Estimated by a model fitted to DFT

Within surrogate r²SCAN+rVV10, the hexagonal PtSn(10-11)/hexagonal NdGa2(10-12) interface is found to have an interface separation energy of 2.84 J m⁻². Within surrogate r²SCAN+rVV10, the cubic Nb3Al2C(110)/cubic PtAl(110) interface is found to have an interface separation energy of 4.21 J m⁻². Si3N4(10−10) (α-silicon nitride type) covered by Cd(0001) was studied in surrogate r²SCAN+rVV10 (remark: this method failed its lab check), where its work of interfacial separation per unit area equals 1.13 J m⁻². the 413 MAX phase AlTi4N3(0001)/tetragonal MgH2(101) interface was studied in surrogate r²SCAN+rVV10 (remark: this method failed a lab check: work of separation), where its interface separation energy equals 2.56 J m⁻². the orthorhombic Y3Ge4(001)/bcc Ta(110) interface was studied in surrogate r²SCAN+rVV10, where its interface separation energy equals 3.27 J m⁻². the bcc W(110)/chalcopyrite CuAlTe2(103) interface was studied in surrogate r²SCAN+rVV10 (remark: this method failed a lab check: work of separation), where its interface separation energy equals 2.21 J m⁻². the trigonal TiTe2(0001)/tetragonal TiAl(101) interface was studied in surrogate r²SCAN+rVV10, where its interface separation energy equals 1.23 J m⁻². the cubic ZrIr3(100)/cubic MgAl2O4(100) interface was studied in surrogate r²SCAN+rVV10 (remark: this method failed a lab check: work of separation), where its interface separation energy equals 2.62 J m⁻². the cubic Rb2Se(110)/orthorhombic BiInO3(110) interface was studied in surrogate r²SCAN+rVV10, where its interface separation energy equals 0.78 J m⁻². the cubic Mo3Si(100)/hexagonal YCu5(10-10) interface was studied in surrogate r²SCAN+rVV10, where its interface separation energy equals 3.47 J m⁻². the C15 LuIr2(100)/cubic ScS(100) interface was studied in surrogate r²SCAN+rVV10, where its interface separation energy equals 2.51 J m⁻². P63/mmc Zn(0001) on Im-3m Na(100) was studied in surrogate r²SCAN+rVV10, where its interface separation energy equals 0.84 J m⁻². Within surrogate r²SCAN+rVV10, P42/mnm Ti2N(110) on Pm-3m RbCaF3(100) (remark: this method failed a lab check: work of separation) is found to have an interface separation energy of 0.94 J m⁻². Within surrogate r²SCAN+rVV10, ruthenium diboride-structured OsB2(210) covered by Ce(111) (remark: this method has passed no lab check, and failed one on pairs that react) is found to have a work of interfacial separation per unit area of 3.81 J m⁻². P63mc AlN(10-10) on Fm-3m NaI(100) was studied in surrogate r²SCAN+rVV10, where its interface separation energy equals 0.45 J m⁻². the bcc Ta(100)/c-BN(100) interface was studied in surrogate r²SCAN+rVV10 (remark: this method failed a lab check: work of separation), where its interface separation energy equals 3.88 J m⁻². Within surrogate r²SCAN+rVV10, Fm-3m Pd(110) on Pnma SrNbO3(100) is found to have an interface separation energy of 3.31 J m⁻². the MAX-phase Zr2InN(10-10)/orthorhombic Ba2ZnAs2(110) interface was studied in surrogate r²SCAN+rVV10 (remark: this method failed a lab check: work of separation), where its interface separation energy equals 0.69 J m⁻². the rhombohedral NdAlO3(11-20)/perovskite GdGaO3(100) interface was studied in surrogate r²SCAN+rVV10, where its interface separation energy equals 2.9 J m⁻². Within surrogate r²SCAN+rVV10, the trigonal Sb2Te(0001)/cubic GaP(110) interface (remark: this method failed a lab check: work of separation) is found to have an interface separation energy of 0.39 J m⁻². Within surrogate r²SCAN+rVV10, the rhombohedral Ni3S2(10-11)/orthorhombic SrHfO3(010) interface (remark: this method failed a lab check: work of separation) is found to have an interface separation energy of 1.44 J m⁻². the bcc W(110)/monoclinic Pd7Se2(001) interface was studied in surrogate r²SCAN+rVV10, where its interface separation energy equals 4.02 J m⁻². the δ-NbN(100)/monoclinic NbSe3(10-1) interface was studied in surrogate r²SCAN+rVV10, where its interface separation energy equals 0.92 J m⁻². Pnma TiSi(210) on P2/c ScNbO4(110) was studied in surrogate r²SCAN+rVV10 (remark: this method failed a lab check: work of separation), where its interface separation energy equals 0.89 J m⁻².